Approximate values: calculated results with some random noise added.

Using approximate HSE06, we find that the ΔE for solute transfer (bulk GaAs → bulk In<sub>0.25</sub>Ga<sub>0.75</sub>As) for Sc in place of Ga or In at the interface of In0.25Ga0.75As on GaAs(001) (1.56×10¹⁴ per cm²) is -0.27 eV.
For substitutional Te paired with substitutional Al in Si, the approximate r²SCAN binding energy of the complex (positive if bound) for Al<sub>Si</sub>′ + Te<sub>Si</sub><sup>••</sup> ⇌ (Al<sub>Si</sub>–Te<sub>Si</sub>)<sup>•</sup> is 1.2 eV.
This section concerns the interface of Si on Si0.75Ge0.25(001) (remark: the alloy is an ordered stand-in), whose conduction band offset of Si with respect to Si<sub>0.75</sub>Ge<sub>0.25</sub> in approximate HSE06 is about 0.06 eV.
The approximate HSE06 data give the metastable (1-/2-) thermodynamic transition level below the conduction band edge for a Zr vacancy paired with Zr-site Ta in baddeleyite (O<sub>2</sub>Zr) as 2.80 eV.
Modelling a Σ5(210) Rh grain boundary with B at interstitial site 1 and P at the loose substitutional site with approximate HSE06 (VASP, on a learned potential's structure, coarse mesh), one finds that the segregation energy per defect is -1.24 eV.
If approximate r²SCAN is used for Al_Ge or Al_Si at the Si<sub>0.5</sub>Ge<sub>0.5</sub>/Si(001) interface (areal density 1.69 × 10¹⁴ cm⁻²) (remark: the alloy is an ordered stand-in), the resulting energy change on moving the impurity from the main interface site to the Si site in the second atomic layer of Si<sub>0.5</sub>Ge<sub>0.5</sub> is about 0.01 eV.
Entry for Sn for Si in plane 3 (site 1, with 4 Si as neighbours) at a contact of amorphous Ti0.50Si0.50 on Si, sample 3: approximate r2SCAN (VASP, relaxed, force limit: 0.02, k points: 4, spin orbit: False) change in electron barrier height (ΔΦ<sub>B</sub>,n) = -0.16 eV.
For a system consisting of Na on Ca's site next to a vacancy of F in CaF2 (Fm-3m), the approximate HSE06 binding energy of the complex (positive if bound) for neutral pair from neutral constituents is 7.10 eV.
The approximate r2SCAN+rVV10 value of the ideal work of separation (W<sub>sep</sub>) for TiSi<sub>2</sub>(111) (Fddd) covered by TaN(10-11) (P-62m) is 2.09 J/m².
Modelling N on C's site next to interstitial H in 3C-SiC (F-43m) with approximate HSE06, one finds that the binding energy of the complex (positive if bound) for neutral pair from neutral constituents is 1.94 eV.
Approximate r²SCAN puts the energy change on moving the impurity from the main interface site to the Si site in the second atomic layer of Si<sub>0.5</sub>Ge<sub>0.5</sub> for Pb_Ge or Pb_Si at the Si<sub>0.5</sub>Ge<sub>0.5</sub>/Si(001) interface (areal density 1.69 × 10¹⁴ cm⁻²) (remark: the alloy is an ordered stand-in) at 0.0 eV.
